Rough figures, taken from calculations and perturbed at random

| Crystal | Space group | System | Theory | Remark | Result |
|---|---|---|---|---|---|
| zinc-blende BAs | No. 216 | V_B-mediated Hf_B diffusion, 2- charge state | approximate HSE | In r2SCAN the search met a form with two or more host atoms on other elements' sites, 1.5 eV under the path's top; In r2SCAN, at the lowest form, the triplet lies only +0.37 eV from the closed shell before it relaxes, and it has a path only in the smaller cell | migration barrier (in all three dimensions) 2.87 eV |
| hexagonal La2O3 | No. 164 | Br interstitial migration, 1- charge state | approximate r²SCAN | - | migration barrier (within the (0 0 1) plane) 1.11 eV |
| anatase TiO2 | No. 141 | V_O-mediated N_O diffusion, 1+ charge state | approximate HSE | The lowest form's or the saddle's largest moves, in the smaller cell and then in HSE06, add up to over 0.8 Å, so HSE06's value is less sure | migration barrier (along [0 1 0]) 1.67 eV |
| Si | Fd-3m | Pt migration by the interstitial mechanism, diamond-cubic, charge 0 | approximate r²SCAN | - | migration barrier (in all three dimensions) 0.03 eV |
| α-quartz GeO2 | No. 152 | In interstitial migration, 3+ charge state | approximate r²SCAN | - | migration barrier (along [0 0 1]) 0.39 eV |
| HfSiO4 | I41/amd | N migration by the interstitial mechanism, zircon-type, charge +3 | approximate r²SCAN | - | migration barrier (in all three dimensions) 3.05 eV |
| wurtzite BeO | No. 186 | Sb interstitial migration, 3+ charge state | approximate HSE | In r2SCAN a form with the displaced host atom further from the guest, or the host further rearranged, lies up to 0.1 eV below the lowest compact form | migration barrier (in all three dimensions) 1.76 eV |